Estimated by a model fitted to DFT

Sc substituting for Hf as a nearest neighbour of Be at a site normally held by Hf in monoclinic HfO2 was studied in estimated HSE06, where its pair binding energy for a Fermi level at the conduction band's bottom equals -0.24 eV.